1. ScSi3N5 (Pnma), neutral N vacancy, N-rich: ML-DFT-r2SCAN defect formation energy 4.25 eV
2. Y (P63/mmc), neutral Y vacancy, Y-rich: ML-DFT-r2SCAN defect formation energy 1.99 eV
3. La2Co3 (Immm), neutral Co vacancy, Co-rich: ML-DFT-r2SCAN defect formation energy 0.48 eV
4. Nb₄GaC₂As (P-6m2), V_C⁰, C-rich chemical potentials: ML-DFT-r2SCAN defect formation energy 1.98 eV
5. ScPd₂Sb (Fm-3m), V_Pd⁰, Pd-rich chemical potentials: ML-DFT-r2SCAN defect formation energy 0.37 eV
6. NdHfSbO₆ (P312), V_O⁰, O-rich chemical potentials: ML-DFT-r2SCAN defect formation energy 4.08 eV
7. Zn₇In₁₆VO₃₂ (P-43m), Vac_Zn⁰, Zn-rich chemical potentials: ML-DFT-r2SCAN defect formation energy 2.14 eV
8. Pt₁₂In₃Bi (P4/mmm), V_Bi⁰, Bi-rich chemical potentials: ML-DFT-r2SCAN defect formation energy 1.55 eV
9. RuSbTa (P2₁/c), V_Ta⁰, Ta-rich chemical potentials: ML-r²SCAN+rVV10 defect formation energy 2.41 eV
10. AlPSeS₃ (P1), V_S⁰, S-rich chemical potentials: ML-DFT-r2SCAN defect formation energy 1.80 eV
11. C6H8SrCl2N2 (P21/m), neutral Cl vacancy, Cl-rich: ML-r²SCAN+rVV10 defect formation energy 4.28 eV
12. KLiPbO₂ (C2/m), V_O⁰, O-rich chemical potentials: ML-DFT-r2SCAN defect formation energy 3.88 eV